Surrogate-model predictions

polar orthorhombic HfO2, substitutional Zr on the Hf sublattice beside an As atom occupying an O site by ML-HSE06 (remark: shallow levels aren't counted) -> transition level above valence band (+3/+1) 2.12 eV
α-Al2O3 (space group R-3c), Li replacing an Al atom next to interstitial F by surrogate HSE06 -> complex binding energy for total charge +2 1.16 eV
bulk 2H-WS2, vacancy left by a missing W atom next to the Si_S substitutional defect by ML-predicted HSE06 -> binding energy (positive if they attract) (Si_S(0) + v_W(0) → Si_S–v_W(0)) 2.52 eV
cubic In2O3, single Sc atom replacing In adjacent to the H interstitial by ML-estimated HSE06 -> Fermi-level-dependent binding energy at mid-gap 0.17 eV
diamond cubic Si, one Co atom in an interstitial position paired with an interstitial Cu atom at nearest-neighbour distance by estimated HSE06 -> binding energy of the complex formed via Co_i(0) + Cu_i(0) → Co_i–Cu_i(0) 0.64 eV
InP, diffusing Al interstitials carrying total charge +3, zinc-blende by ML-r2SCAN -> kinetic barrier to long-range diffusion 1.43 eV
β-Si3N4, nearest-neighbour pair of S on the N sublattice and the K_i defect by ML-HSE06 -> fixed-charge binding energy (q = +2) -0.51 eV
rutile GeO2, nearest-neighbor pair of an O vacancy and a Ca_Ge substitution by ML-HSE06 -> binding energy with the Fermi level at the valence band's top 0.93 eV
4H-SiC, Be_C-S_C pair by ML-HSE06 -> binding energy (positive if they attract) (Fermi level at mid-gap) 2.01 eV
ZnO (space group P63mc), vacancy-mediated C diffusion, wurtzite, on Zn's site, paired with a vacancy of Zn, charge 0 by estimated r2SCAN -> rate-limiting migration barrier 2.56 eV
hexagonal La2O3, substitutional C on the La site immediately neighbouring an interstitial Be atom by ML-HSE06 -> binding energy of the pair in charge state -5 2.05 eV
α-quartz SiO2, nearest-neighbour configuration of Ge on the Si sublattice and one Nb atom in place of a host Si atom by ML-estimated HSE06 -> energy gain upon Ge_Si(0) + Nb_Si(0) → Ge_Si–Nb_Si(0) 0.11 eV